Machine-learning estimates, not calculations

## orthorhombic IrSi(010) covered by face-centered cubic Pb(111)
estimated r²SCAN+rVV10 results
work of separation: 1.91 J/m^2

## Pm-3m ScAl3(111) on Cmcm CrB(021)
estimated r²SCAN+rVV10 results
work of separation: 4.62 J/m^2

## face-centered cubic Ac(111) covered by cubic Nb3Al2C(110)
estimated r²SCAN+rVV10 results
work of separation: 2.39 J/m^2

## scheelite-type CaZnF4(112) covered by orthorhombic Ag3PS4(010)
estimated r²SCAN+rVV10 results
work of separation: 0.57 J/m^2

## cubic BaS(100) covered by rhombohedral YOF(0001)
estimated r²SCAN+rVV10 results
work of separation: 0.33 J/m^2

## cubic CuCl(110) covered by cubic LaPt2(110)
estimated r²SCAN+rVV10 results
remark: this method failed a lab check: work of separation
work of separation: 1.92 J/m^2

## orthorhombic Cr3C2(101) covered by face-centered cubic Au(110)
estimated r²SCAN+rVV10 results
work of separation: 3.04 J/m^2

## tetragonal NbAs(001) covered by tetragonal Pd4Se(100)
estimated r²SCAN+rVV10 results
work of separation: 4.38 J/m^2